Estimated by a model fitted to DFT

Calculations on the nearest-neighbour configuration of Sb on the Ga sublattice and the Li interstitial in β-Ga2O3 with ML-predicted HSE06 (remark: shallow levels aren't counted) yield a transition level above valence band (+3/+1) of 2.97 eV.
Calculations on a single Li atom replacing Ga next to a single Fe interstitial in crystalline InGaZnO4, with Ga and Zn ordered in rows with ML-estimated HSE06 (remark: shallow levels aren't counted) yield a position of the +1/0 level above the VBM of 1.66 eV.
With ML-HSE06, we obtain for substitutional gallium on the carbon sublattice next to tungsten substituting for silicon in 4H-SiC in P63mc (remark: shallow levels aren't counted) a ε(+2/+1) above the valence band maximum of 0.18 eV.
Calculations on a Cl_i interstitial beside a Se atom occupying a N site in wurtzite GaN in P63mc with surrogate HSE06 (remark: shallow levels aren't counted) yield a ε(+1/0) above the valence band maximum of 1.98 eV.
Calculations on the Li_B-B_i pair in h-BN in P63/mmc with ML-estimated HSE06 (remark: shallow levels aren't counted) yield a transition level above valence band (0/-1) of 2.65 eV.
With ML-HSE06, we obtain for the Fe_Al-In_Al complex in α-Al2O3 (remark: shallow levels aren't counted) a ε(-1/-2) − E_V of 7.38 eV.
With surrogate HSE06, we obtain for one W atom in place of a host Hf atom adjacent to the As_O substitutional defect in HfO2 in Pca21 (remark: shallow levels aren't counted) a ε(-2/-3) − E_V of 5.17 eV.
Calculations on the Zr vacancy as a nearest neighbour of a single Y atom replacing Zr in monoclinic ZrO2 with ML-HSE06 (remark: shallow levels aren't counted) yield a (-1/-3) level measured from the valence band maximum of 2.14 eV.
With ML-predicted HSE06, we obtain for the Cd_Si-H_i complex in β-Si3N4 in P63/m (remark: shallow levels aren't counted) an energy of the 0/-1 transition above the valence band top of 0.91 eV.
Calculations on a single Ti atom replacing Zr in the first coordination shell of the Sr_Hf substitutional defect in HfZrO4 in Pc (an ordered alloy) with surrogate HSE06 (remark: shallow levels aren't counted) yield a -3/-4 ionization level above the VBM of 5.49 eV.